ML estimates for possibly hypothetical materials (not simulated directly)

Q: What does an ML model of the study of a defect (r²SCAN, against HSE06's band edges) give for N on O's site in SiO2 [Pm-3m] (remark: further charges may be stable)?
A: The mid-gap defect formation energy in the most favourable chemical-potential limit is 2.54 eV.

Q: What does ML-r²SCAN with HSE06 band edges give for the point defect H_i in gallium(III) arsenide [F-43m] (in the growth limit that most favours this defect) (remark: further charges may be stable)?
A: The defect formation energy at mid-gap is 2.21 eV.

Task: estimate the ML-r²SCAN with HSE06 band edges result for the point defect Ti_W in Sr3W2O9 [C2/c] (in the growth limit that most favours this defect) (remark: further charges may be stable).
Answer: defect formation energy at mid-gap 0.97 eV

Task: estimate the ML model of the study of a defect (r²SCAN+rVV10, against HSE06's band edges) result for P on S's site in KLiMnS2 [I-4m2] (remark: further charges may be stable).
Answer: mid-gap defect formation energy in the most favourable chemical-potential limit 1.07 eV

Task: estimate the ML-r²SCAN with HSE06 band edges result for Sb on Ge's site in Pb3GeO5 [P21] (in the growth that favours it most) (remark: further charges may be stable).
Answer: defect formation energy at mid-gap 0.67 eV

Q: What does ML-r²SCAN with HSE06 band edges give for the point defect F_S in CaLiSF [P4/nmm] (in the growth limit that most favours this defect) (remark: further charges may be stable)?
A: The defect formation energy at mid-gap is 0.27 eV.

Q: What does ML-r²SCAN+rVV10 with HSE06 band edges give for interstitial H in KYO2 [R-3m] (in the growth that favours it most) (remark: further charges may be stable)?
A: The defect formation energy at mid-gap is 1.33 eV.

Task: estimate the ML model of the study of a defect (r²SCAN, against HSE06's band edges, with one trapped carrier's self-interaction removed) result for the point defect Sn_Zn in Zn8Se7S [F-43m] (remark: further charges may be stable).
Answer: mid-gap defect formation energy in the most favourable chemical-potential limit 1.14 eV

Task: estimate the ML-r²SCAN with HSE06 band edges result for the point defect H_i in double perovskite Ba2TmNbO6 (in the growth limit that most favours this defect) (remark: further charges may be stable).
Answer: defect formation energy at mid-gap 0.72 eV

Task: estimate the ML-r²SCAN with HSE06 band edges result for the point defect V_Cd in RbCdP3O9 [Pnma] (in the growth limit that most favours this defect) (remark: further charges may be stable).
Answer: defect formation energy at mid-gap 1.40 eV

Q: What does ML-r²SCAN with HSE06 band edges give for the point defect Cd_S in Na2CdHgSe3S [Cc] (in the growth limit that most favours this defect) (remark: further charges may be stable)?
A: The defect formation energy at mid-gap is 1.69 eV.

Task: estimate the ML-r²SCAN+rVV10 with HSE06 band edges result for the point defect N_Te in Sc3GaTe6 [Cmc2_1] (in the growth limit that most favours this defect) (remark: further charges may be stable).
Answer: defect formation energy at mid-gap 1.39 eV

Task: estimate the ML model of the study of a defect (r²SCAN, against HSE06's band edges) result for interstitial H in Mg2Sn3O8 [P63mc] (remark: further charges may be stable).
Answer: mid-gap defect formation energy in the most favourable chemical-potential limit -0.55 eV

Task: estimate the ML-r²SCAN with HSE06 band edges result for the point defect Cs_Si in NaCs3SiO4 [I4_1/a] (in the growth limit that most favours this defect) (remark: further charges may be stable).
Answer: defect formation energy at mid-gap 2.73 eV

Task: estimate the ML-r²SCAN+rVV10 with HSE06 band edges result for N on Te's site in MgCdTe2 [Pmc21] (in the growth that favours it most) (remark: further charges may be stable).
Answer: defect formation energy at mid-gap 1.92 eV

Q: What does ML-r²SCAN with HSE06 band edges give for F on O's site in BiAl2BO6 [C2/c] (in the growth that favours it most) (remark: further charges may be stable)?
A: The defect formation energy at mid-gap is 0.42 eV.

Q: What does ML-r²SCAN+rVV10 with HSE06 band edges give for the point defect F_S in alpha-NaFeO2-type potassium bismuth sulfide (in the growth limit that most favours this defect) (remark: further charges may be stable)?
A: The defect formation energy at mid-gap is 0.28 eV.

Task: estimate the ML-r²SCAN with HSE06 band edges result for the point defect Bi_Se in Mg2Zn3SeS4 [I-4m2] (in the growth limit that most favours this defect) (remark: further charges may be stable).
Answer: defect formation energy at mid-gap 1.89 eV

Q: What does an ML model of the study of a defect (r²SCAN, against HSE06's band edges) give for the point defect V_Ba in BaBi2S4 [Fdd2] (remark: further charges may be stable)?
A: The mid-gap defect formation energy in the most favourable chemical-potential limit is 1.06 eV.

Task: estimate the ML-r²SCAN+rVV10 with HSE06 band edges result for the point defect Si_P in BaP3 [C2/m] (in the growth limit that most favours this defect) (remark: further charges may be stable).
Answer: defect formation energy at mid-gap 1.14 eV

Task: estimate the ML-r²SCAN+rVV10 with HSE06 band edges result for the point defect O_i in NASICON-type Na4Hf2Ge3O12 (in the growth limit that most favours this defect) (remark: further charges may be stable).
Answer: defect formation energy at mid-gap 1.88 eV

Task: estimate the ML model of the study of a defect (r²SCAN, against HSE06's band edges) result for interstitial In in Be2GeSiAs4 [Pc] (remark: further charges may be stable).
Answer: mid-gap defect formation energy in the most favourable chemical-potential limit 4.04 eV

Q: What does ML-r²SCAN+rVV10 with HSE06 band edges give for Sb on Si's site in SiS2 [Ibam] (in the growth that favours it most) (remark: further charges may be stable)?
A: The defect formation energy at mid-gap is 1.59 eV.

Task: estimate the ML-r²SCAN with HSE06 band edges result for the point defect Se_Mg in Mg13Se7S6 [R-3] (in the growth limit that most favours this defect) (remark: further charges may be stable).
Answer: defect formation energy at mid-gap 1.91 eV